Estimated by a model fitted to DFT

compound; space group; system; theory; result
diamond; -; 1NN complex of the Ge_C substitutional defect with one Bi atom in place of a host C atom; ML-predicted HSE06; Fermi-level-dependent binding energy at the conduction band's bottom -1.34 eV
InGaZnO4; P2/m; Be_In substitutional defect immediately neighbouring a single Nb atom replacing Ga, an ordered alloy; ML-predicted HSE06; equilibrium binding energy at the valence band's top -0.11 eV
α-quartz SiO2; -; one Y atom in place of a host Si atom with N on the O sublattice as its nearest neighbour; ML-predicted HSE06; neutral complex dissociation energy 1.69 eV
4H-SiC; P63mc; substitutional Mo on the C site immediately neighbouring the C_i defect; ML-HSE06; reaction energy gain for Mo_C(+1) + C_i(0) → Mo_C–C_i(+1) 1.69 eV
monoclinic HfO2; -; complex of a barium atom occupying a hafnium site and phosphorus on the oxygen site; ML-estimated HSE06; binding energy (positive if they attract) (between neutral defects) 3.97 eV
α-Al2O3; -; P occupying one Al site immediately neighbouring a single Na interstitial; estimated HSE06; energy gain upon P_Al(-4) + Na_i(-1) → P_Al–Na_i(-5) 2.24 eV
zinc-blende GaP; F-43m; In substituting for Ga and the Ge_Ga substitutional defect on neighbouring sites; ML-estimated HSE06; equilibrium binding energy at the valence band's top 0.02 eV
monoclinic ZrO2; -; As-on-O substitution and Sr occupying one Zr site on neighbouring sites; ML-HSE06; energy gain upon As_O(-1) + Sr_Zr(-2) → As_O–Sr_Zr(-3) -0.26 eV